A fitted model's guesses for possibly hypothetical materials (not calculations)

With ML-r2SCAN, we obtain for Ga-doped Al at 400 K a GB segregation free energy of -0.24 eV.
Calculations on Sb-doped Cu at 750 K with ML-r2SCAN yield a GB segregation free energy of -0.71 eV.
Calculations on Sr-doped Ni at 700 K with ML-r2SCAN yield a GB segregation free energy of -2.18 eV.
Calculations on Se-doped Ta at 900 K with ML-r2SCAN yield a GB segregation free energy of -1.64 eV.
Calculations on Si-doped Ni at 650 K with ML-r2SCAN yield a GB segregation free energy of -0.40 eV.
Calculations on K in hcp Co at 700 K with ML-r2SCAN yield a GB segregation free energy of -1.73 eV.
With ML-r2SCAN, we obtain for In-doped Mo at 400 K a GB segregation free energy of -0.95 eV.
With ML-r2SCAN, we obtain for H-doped Cu at 500 K a GB segregation free energy of -0.22 eV.
With ML-r2SCAN, we obtain for Pd-doped Au at 900 K a GB segregation free energy of -0.06 eV.
With ML-r2SCAN, we obtain for Tl-doped Cu at 400 K a GB segregation free energy of -0.77 eV.
Calculations on Fe-doped Pt at 400 K with ML-r2SCAN yield a GB segregation free energy of 0.06 eV.
With ML-r2SCAN, we obtain for In-doped Ta at 900 K a GB segregation free energy of -0.34 eV.
With ML-r2SCAN, we obtain for Br-doped Pt at 750 K a GB segregation free energy of -0.95 eV.
Calculations on Hg in Al at 650 K with ML-r2SCAN yield a GB segregation free energy of -0.43 eV.
With ML-r2SCAN, we obtain for Cl-doped Al at 450 K a GB segregation free energy of -1.41 eV.
With ML-r2SCAN, we obtain for P in Pt at 550 K a GB segregation free energy of -1.45 eV.
Calculations on Cr solute in hcp Co at 500 K with ML-r2SCAN yield a GB segregation free energy of -0.18 eV.
With ML-r2SCAN, we obtain for O-doped Ni at 500 K a GB segregation free energy of -1.32 eV.
With ML-r2SCAN, we obtain for Br-doped Ti at 900 K a GB segregation free energy of -0.53 eV.
With ML-r2SCAN, we obtain for Cd in W at 650 K a GB segregation free energy of -1.44 eV.
With ML-r2SCAN, we obtain for Br-doped Cu at 650 K a GB segregation free energy of -1.13 eV.
With ML-r2SCAN, we obtain for F-doped Ni at 850 K a GB segregation free energy of -1.41 eV.
With ML-r2SCAN, we obtain for Ca-doped Al at 400 K a GB segregation free energy of -1.14 eV.
Calculations on Bi-doped Ag at 650 K with ML-r2SCAN yield a GB segregation free energy of -0.32 eV.
With ML-r2SCAN, we obtain for I-doped W at 500 K a GB segregation free energy of -2.38 eV.
With ML-r2SCAN, we obtain for S in Cu at 400 K a GB segregation free energy of -1.04 eV.
With ML-r2SCAN, we obtain for P-doped Pd at 550 K a GB segregation free energy of -1.31 eV.
With ML-r2SCAN, we obtain for K-doped Pd at 900 K a GB segregation free energy of -0.90 eV.
Calculations on Tc solute in hcp Co at 650 K with ML-r2SCAN yield a GB segregation free energy of -0.22 eV.
Calculations on N in Ir at 600 K with ML-r2SCAN yield a GB segregation free energy of -1.17 eV.
With ML-r2SCAN, we obtain for Cd-doped Ti at 700 K a GB segregation free energy of -0.26 eV.